At the ML-r2SCAN level, LaMgAsO (P4/nmm) shows a mh* of 0.63 m_0.

According to ML-r2SCAN, K2Ca2Ge2Se7 (P-31m) has a mh* of 1.39 m_0.